Estimated by a model fitted to DFT

estimated r²SCAN+rVV10 run on tantalum triselenide (001) on yttrium nitride (100) (remark: this method failed a lab check: work of separation) finished: work of separation = 0.8 J/m²
estimated r²SCAN+rVV10 run on ScRh3(100) on potassium iodide (100) (remark: this method failed a lab check: work of separation) finished: work of separation = 0.8 J/m²
estimated r²SCAN+rVV10 run on beryllium(0001) on hafnium nitride (001) (remark: this method has passed no lab check, and failed one on pairs that react) finished: work of separation = 2.6 J/m²
estimated r²SCAN+rVV10 run on TaNi2(110) on hafnium carbide (100) finished: work of separation = 3.2 J/m²